Surrogate-model predictions

Calculations on P4/nmm LaCuOS(102) on Fm-3m CaS(100) with ML-estimated r2SCAN+rVV10 yield a work of separation of 1.1 J m-2. Calculations on I4/mmm Pt2Si(100) on Fd-3m YRh2(100) with ML-estimated r2SCAN+rVV10 yield a work of separation of 3.4 J m-2. With ML-estimated r2SCAN+rVV10, we obtain for a hexagonal NiSb(101̄0)/cubic LiCl(100) junction (remark: this method failed a lab check: work of separation) a work of separation of 0.2 J m-2. Calculations on Ba(110) bonded to MoSi-terminated Mo₃Si(001) with ML-estimated r2SCAN+rVV10 (remark: this method has passed no lab check, and failed one on pairs that react) yield a work of separation of 2 J m-2. Calculations on a hexagonal Zr₅Si₃(0001)/cubic Co₂FeAl(111) junction with ML-estimated r2SCAN+rVV10 yield a work of separation of 4.1 J m-2. With ML-estimated r2SCAN+rVV10, we obtain for a tetragonal W₅Si₃(101)/hexagonal Nb₄AlC₃(0001) junction a work of separation of 4.6 J m-2. Calculations on P42/mnm TaO2(110) on Fm-3m Cu(110) with ML-estimated r2SCAN+rVV10 yield a work of separation of 1.3 J m-2. With ML-estimated r2SCAN+rVV10, we obtain for CuZn(110) bonded to LaPO₄(001) (remark: this method failed a lab check: a work of adhesion's change between two substrates) a work of separation of 0.6 J m-2. Calculations on a hexagonal AuSn(101̄1)/orthorhombic Na₂PtO₂(010) junction with ML-estimated r2SCAN+rVV10 (remark: this method failed a lab check: work of separation) yield a work of separation of 1 J m-2. With ML-estimated r2SCAN+rVV10, we obtain for a cubic Au(111)/tetragonal CuGaSe₂(101) junction (remark: this method failed a lab check: work of separation) a work of separation of 1 J m-2. With ML-estimated r2SCAN+rVV10, we obtain for a cubic HoTl(110)/tetragonal AgAlS₂(101) junction (remark: this method failed a lab check: work of separation) a work of separation of 1.7 J m-2. With ML-estimated r2SCAN+rVV10, we obtain for a tetragonal Nb₃B₂(111)/hexagonal Pt₂Si₃(0001) junction a work of separation of 3.8 J m-2. Calculations on a monoclinic La₂Si₂O₇(011)/rhombohedral AgScO₂(0001) junction with ML-estimated r2SCAN+rVV10 yield a work of separation of 1.7 J m-2. Calculations on Fm-3m PtSn2(110) on P42/m PdS(110) with ML-estimated r2SCAN+rVV10 (remark: this method failed a lab check: work of separation) yield a work of separation of 1.4 J m-2. With ML-estimated r2SCAN+rVV10, we obtain for a tetragonal Cu₂CdSnTe₄(103)/tetragonal RbN₃(100) junction a work of separation of 0.2 J m-2. With ML-estimated r2SCAN+rVV10, we obtain for a hexagonal Nb₃Se₄(101̄0)/cubic Al(110) junction a work of separation of 1.4 J m-2. With ML-estimated r2SCAN+rVV10, we obtain for P63/mmc Ti(0001) on R-3c RhF3(0001) (remark: this method failed a lab check: work of separation) a work of separation of 6.4 J m-2. With ML-estimated r2SCAN+rVV10, we obtain for an orthorhombic V₂C(010)/cubic Nb(110) junction a work of separation of 5 J m-2. With ML-estimated r2SCAN+rVV10, we obtain for a cubic LiGa(110)/hexagonal Tc(0001) junction a work of separation of 3.1 J m-2. Calculations on a cubic Rb₂S(111)/cubic InSb(111)A junction with ML-estimated r2SCAN+rVV10 yield a work of separation of 0.4 J m-2. Calculations on Pm-3n Nb3Pt(100) on Immm Nb3B4(001) with ML-estimated r2SCAN+rVV10 yield a work of separation of 4.6 J m-2. Calculations on Pm-3n Nb3Sn(110) on P-4m2 Ga2AsP(112) [zincblende (110)] with ML-estimated r2SCAN+rVV10 (remark: this method failed a lab check: work of separation) yield a work of separation of 3.5 J m-2. Calculations on an orthorhombic BaSiO₃(001)/orthorhombic BaCO₃(100) junction with ML-estimated r2SCAN+rVV10 yield a work of separation of 0.7 J m-2. With ML-estimated r2SCAN+rVV10, we obtain for Sc(0001) on La2O3(0001) (A-type sesquioxide structure) (remark: this method failed a lab check: a work of adhesion's change between two substrates) a work of separation of 1.8 J m-2.